Estimated by a model fitted to DFT

monoclinic HfO2, 1NN complex of one Cu atom in place of a host Hf atom with the La_Hf substitutional defect by ML-predicted HSE06 => complex binding energy, Cu_Hf(0) + La_Hf(0) → Cu_Hf–La_Hf(0) 1.47 eV